Approximate values from a learned model for possibly hypothetical materials.

Calculations on amorphous SiO2–TiO2 (63 mol% SiO2, 37 mol% TiO2) with ML-HSE (remark: a learned potential made the glass) yield an estimated bandgap energy with band tails included of 4.68 eV.